Machine-learning estimates, not calculations

tungstenite (WS2) (P6_3/mmc), defect pair of interstitial nitrogen and a lutetium-on-tungsten substitution by ML-HSE06 (remark: shallow levels aren't counted) → transition level above valence band (0/-1) 1.14 eV
zinc-blende AlAs (F-43m), F on As's site next to a vacancy of Al by estimated HSE06 → binding energy (positive if they attract) (F_As(+2) + v_Al(-1) → F_As–v_Al(+1)) 2.28 eV